| Compound | Space group | System | Functional | Remark | (0/-1) CTL above the VBM [eV] |
|---|---|---|---|---|---|
| Ac12Zr9Cu4P4O50 | Cmce | Ac vacancy | ML-r2SCAN with HSE06 band edges | further charges may be stable | 0.9 |
| GeSi₂ | P-3m1 | Al_Ge defect | ML-r2SCAN with HSE06 band edges | further charges may be stable | 0.0 |
| GeS₂ | P-3m1 | Cl_S defect | ML-r2SCAN+rVV10 with HSE06 band edges | further charges may be stable | 1.6 |
| AgCaSbTe₃ | P2₁/m | Ca_Sb defect | ML-DFT-HSE06 | further charges may be stable | 0.0 |
| PdBaTeO₆ | P312 | K_Ba defect | ML-r2SCAN with HSE06 band edges | further charges may be stable | 0.7 |
| Pd₅Sr₆O₁₅ | C2 | Hᵢ defect | ML-DD-RSH-CAM | further charges may be stable | 2.6 |
| VSc₂Ca₄AsO₁₂ | P2₁/c | Li_Ca defect | ML-DD-RSH-CAM | further charges may be stable | 1.7 |
| wurtzstannite ZnCu₂SiSe₄ | - | Li_Zn defect | ML-DFT-HSE06 | further charges may be stable | 0.1 |
| YPSe₄ | I222 | Cu_Y defect | ML-DD-RSH-CAM | further charges may be stable | 0.7 |
| Cu₂SiSeS₂ | Imm2 | P_Si defect | ML-DFT-HSE06 | further charges may be stable | 0.9 |
| CdGeAsP | Cc | Li_Cd defect | ML-r2SCAN with HSE06 band edges | further charges may be stable | 0.0 |
| SrMoO4 | I41/a | As on O's site | ML-r2SCAN with HSE06 band edges | further charges may be stable | 3.5 |
| MgB₂C₂ | Cmce | Cr_Mg defect | ML-r2SCAN with HSE06 band edges | further charges may be stable | 1.7 |
| HfO₂ | Pbca | vanadium-for-Hf substitution | ML-r2SCAN with HSE06 band edges | further charges may be stable | 2.8 |
| TmHo₂Sb₃O₁₂ | C2/c | Sbᵢ defect | ML-DD-RSH-CAM | further charges may be stable; 4f levels left out | 5.4 |
| UCdBr₆ | C2/m | V_Br defect | ML-DFT-HSE06 | further charges may be stable | 2.4 |
| KErO₂ | #166 | Co substituting for Er | ML-DD-RSH-CAM | further charges may be stable; 4f levels left out | 2.8 |
| TaFeO₄ | I4₁md | Taᵢ defect | ML-DFT-HSE06 | further charges may be stable | 3.4 |
| SiS₂ | P2₁/c | Co_Si defect | ML-DD-RSH-CAM | further charges may be stable | 1.3 |
| P₄O₆S₄ | I-4c2 | N_O defect | ML-r2SCAN with HSE06 band edges | further charges may be stable | 1.7 |
| Au₃PS₄ | Pmn2₁ | Sᵢ defect | ML-r2SCAN with HSE06 band edges | further charges may be stable | 1.3 |
| SnS₂ | Pbcn | F_S defect | ML-DFT-HSE06 | further charges may be stable | 1.8 |
| TiAlLiO₄ | Imma | V_Al defect | ML-r2SCAN with HSE06 band edges | further charges may be stable | 1.3 |
| FeVSb | P-43m | C_Sb defect | ML-r2SCAN with HSE06 band edges | further charges may be stable | 0.5 |
| Tm6UO12 | R-3 | Al on O's site | ML-r2SCAN with HSE06 band edges | further charges may be stable; 4f levels left out | 3.3 |
| Mn₂BaAs₂ | I4/mmm | Ba_Mn defect | ML-r2SCAN with HSE06 band edges | further charges may be stable | 0.9 |
| HoAsO₄ | I4₁/amd | N_O defect | ML-r2SCAN with HSE06 band edges | further charges may be stable; 4f levels left out | 2.9 |
| WRb₂O₄ | C2/m | Nb_W defect | ML-r2SCAN with HSE06 band edges | further charges may be stable | 2.4 |
| SnAu₂BaS₄ | C222₁ | Cs_Ba defect | ML-r2SCAN+rVV10 with HSE06 band edges | further charges may be stable | 0.0 |
| TaSc₃O₇ | Cmcm | Hᵢ defect | ML-DFT-HSE06 | further charges may be stable | 3.7 |
| sodalite-type Mg₄P₆N₁₂S | - | Ga_S defect | ML-DFT-HSE06 | further charges may be stable | 3.6 |
| Bi₂Mg₂Ba | P-3m1 | Cs_Ba defect | ML-DD-RSH-CAM | further charges may be stable | 0.0 |